Neural-network predictions (not simulated directly):

When Sr3Fe2O5H2 (I4/mmm) (300 K) is calculated with ML-r²SCAN, the polycrystalline lattice thermal conductivity (100 nm grain size) is 3.4 W/m·K.